Surrogate-model predictions for materials that may not exist (not calculations)

ML-HSE06 predicts that AlSb<sub>3</sub>(PO<sub>4</sub>)<sub>6</sub> (space group R3, no. 146) has an ion-clamped dielectric constant of 2.65.